Learned estimates of DFT results for possibly hypothetical materials (not calculations):

When Nd3LuThO8 (P-3m1) (at 300 K) is calculated with ML-r2SCAN meta-GGA, the frequency below which heat is carried (50%) is 50.7 cm-1.